Values estimated by a neural network for materials that may not exist

ML-r2SCAN gives a (10-1)-oriented surface of monoclinic Pt3SrPd2 [C2/m, no. 12] a WF of 4.00 eV.